Properties predicted by machine learning for real and hypothetical materials:

| Crystal | Space group | Case | Theory | Result |
|---|---|---|---|---|
| Rb2Ag2ZrS4 | C222 | - | ML-r2SCAN+rVV10 | average LTC at 300 K excluding isotope scattering, from r2SCAN Boltzmann transport calculations 0.70 W/mK |
| La$_{4}$Sc$_{9}$In$_{2}$N$_{15}$ | P2$_{1}$2$_{1}$2 | T = 300 K | ML-r2SCAN | κ$_{L}$ (isotopically pure) 3.4 W/mK |
| CaMg5P4 | P-3m1 | at 300 K | ML-r2SCAN | κ$_{L}$ (isotopically pure) 2.94 W/mK |
| Rb$_{2}$MgGeTe$_{4}$ | I$\bar{4}$2m | T = 300 K | ML-r2SCAN+rVV10 | κ$_{L}$ (isotopically pure) 1.24 W/mK |
| ordered Sc$_{2}$Te$_{1.5}$S$_{1.5}$ | Cm | temperature: 300 | ML-r2SCAN+rVV10 | average LTC at 300 K excluding isotope scattering, from r2SCAN Boltzmann transport calculations 3.3 W/mK |
| BaPdSiO6 | Cm | at 300 K | ML-r2SCAN | κ$_{L}$ (isotopically pure) 3.4 W/mK |
| Y$_{2}$SrZrO$_{6}$ | P2$_{1}$/c | - | ML-r2SCAN | average LTC at 300 K excluding isotope scattering, from r2SCAN Boltzmann transport calculations 2.19 W/mK |
| CsLiZnSe$_{2}$ | I$\bar{4}$m2 | temperature: 300 | ML-r2SCAN | average LTC at 300 K excluding isotope scattering, from r2SCAN Boltzmann transport calculations 2.06 W/mK |
| Sr$_{4}$Bi$_{2}$O$_{9}$ | P2$_{1}$/c | T = 300 K | ML-r2SCAN | κ$_{L}$ (isotopically pure) 1.56 W/mK |
| LiBe$_{2}$AlSe$_{4}$ | Pc | - | ML-r2SCAN+rVV10 | average LTC at 300 K excluding isotope scattering, from r2SCAN Boltzmann transport calculations 20.9 W/mK |
| CdAlSbTe | Pmn2$_{1}$ | temperature: 300 | ML-r2SCAN+rVV10 | average LTC at 300 K excluding isotope scattering, from r2SCAN Boltzmann transport calculations 6.0 W/mK |
| SrPdTeO$_{6}$ | P312 | - | ML-r2SCAN | average LTC at 300 K excluding isotope scattering, from r2SCAN Boltzmann transport calculations 10.5 W/mK |